Surrogate-model predictions

According to ML-r²SCAN+rVV10, the BeS (110)/GeS (001) interface has a work of separation of 0.3 J m⁻².
According to ML-r²SCAN+rVV10, the TiAlN$_2$ (001) [rock salt (100)]/YPt$_2$ (100) interface has a work of separation of 2.4 J m⁻².